{"formula": "Cd₃HgSe₄", "sg": "P4̄m2", "case": "V_Se, growth conditions giving the lowest defect formation energy", "xc": "ML-r2SCAN+rVV10 with HSE06 band edges", "remark": "further charges may be stable", "defect formation energy at the valence band maximum (q = +2) [eV]": 0.25}
{"formula": "GaNi₂Ba₂F₁₂", "sg": "P1̄", "case": "300 K", "xc": "ML-r2SCAN", "phononic thermal diffusivity [mm²/s]": 0.64}
{"formula": "Sr2PtAl3", "sg": "P63/mmc", "xc": "ML-r2SCAN", "imaginary relative permittivity (2nk) at 633 nm": 18.2}
{"formula": "K3InPd4F14", "sg": "C2", "xc": "ML-r2SCAN shifted to the HSE06 gap", "direct absorption onset at α = 10 μm⁻¹ [eV]": 3.59}